monoclinic Eu2Nb6VZn5P4 [Cm, no. 8], neutral zinc-site vacancy (v_Zn), Zn-rich
functional: ML-r²SCAN
formation enthalpy: 1.5 eV

orthorhombic Y2CuHfO6 [Pbcn, no. 60]
functional: ML-r²SCAN
bulk modulus: 150 GPa

triclinic Li2HP3O9 [P1, no. 1], lithium antisite on the phosphorus site (LiP)
functional: ML-r2SCAN with HSE06 band edges
remark: further charges may be stable
ε(0/−) − Ev: 2.8 eV

MnCoGe2P6Au2 [P-6m2]
functional: ML-r²SCAN
formation enthalpy: -0.2 eV/atom

a-Al0.56Mg0.29Hf0.15Ox
functional: ML-r2SCAN+rVV10
remark: a learned potential made the glass
mass density (ρ): 4.4 g/cc

orthorhombic ordered Mg0.4Cd0.2Zn0.4S [Cmc21, no. 36]
functional: ML-HSE06
predicted band gap Eg: 3.5 eV

cubic Mn [Im-3m, no. 229], dilute Sr solute
functional: ML-r²SCAN
impurity solution energy relative to its pure element: 3.5 eV

a-Sn0.6Ta0.4O2.2/GaN stack
functional: ML-r2SCAN with hybrid band edges
remark: a learned potential made the glass; this method failed a lab check
conduction-band edge of Sn0.6Ta0.4O2.2 above that of GaN: 0.0 eV

Si (001) covered by ScNi2
functional: ML-r2SCAN with HSE06 band edges
remark: this method failed a lab check
n-type barrier height: 0.3 eV

monoclinic GaAl2As3 [Cc, no. 9], magnesium dopant on an aluminum site (MgAl)
functional: ML-r2SCAN with HSE06 band edges
remark: further charges may be stable
ε(0/−) − Ev: 0.0 eV

triclinic LuBi17Sc6O36 [P1, no. 1], (12-2) facet, from the bulk band edges
functional: ML-r²SCAN
VBM depth below vacuum: 5.3 eV

I in Ag at 700 K
functional: ML-r²SCAN
Gibbs free energy of grain boundary segregation: -0.6 eV

monoclinic MnSnS4 [P2/m, no. 10], at 300 K
functional: ML-r2SCAN+rVV10
lattice contribution to thermal conductivity in the isotopically pure limit: 15 W/m·K

tetragonal Tl2MnBr4 [I4/mmm, no. 139]
functional: ML-r2SCAN+rVV10
G-modulus: 9 GPa

β-Al0.5Ga1.5O3/β-Al1.25In0.5Ga0.25O3 heterojunction, (010) orientation, at the in-plane lattice constant of β-Ga2O3
functional: an ML model of a dielectric-dependent hybrid + spin-orbit coupling
remark: this method failed a lab check
valence-band edge of β-Al0.5Ga1.5O3 above that of β-Al1.25In0.5Ga0.25O3: 0.2 eV

Al0.5625Ga0.4375As/In0.1875Al0.4375Ga0.375P heterojunction, (001) orientation, at the in-plane lattice constant of GaAs0.8125P0.1875
functional: ML-HSE06 + spin-orbit coupling
remark: this method failed a lab check
valence-band edge of Al0.5625Ga0.4375As above that of In0.1875Al0.4375Ga0.375P: 0.4 eV

I-42d CuGaS2 (110)/Immm RbO (011) interface
functional: ML-r2SCAN+rVV10
remark: this method failed a lab check
work of separation per unit area: 0.3 J m-2

orthorhombic PtSnSe [Pca21, no. 29], arsenic dopant on a selenium site (AsSe)
functional: ML-HSE06
remark: further charges may be stable
ε(0/−) − Ev: 0.0 eV

In0.875Ga0.125As/In0.9375Al0.0625P on InP(001)
functional: ML-HSE06 + spin-orbit coupling
remark: this method failed a lab check
valence-band edge of In0.875Ga0.125As above that of In0.9375Al0.0625P: 0.6 eV

rhombohedral SrLaInSn [R3, no. 146]
functional: ML-r²SCAN
predicted band gap Eg: 0.0 eV

triclinic InHfPSe6 [P-1, no. 2]
functional: ML-HSE06
predicted band gap Eg: 1.5 eV

orthorhombic Rb2NiAs2 [Cmcm, no. 63]
functional: ML-r²SCAN
G-modulus: 12 GPa

Ga2AlF7 [Cmcm], Pt on Ga's site, in the growth that favours it most
functional: ML-r2SCAN with HSE06 band edges
remark: further charges may be stable
formation energy with the Fermi level at midgap: 2.1 eV

orthorhombic La4SbAsS2 [Imma, no. 74]
functional: ML-r2SCAN+rVV10
bulk modulus: 73 GPa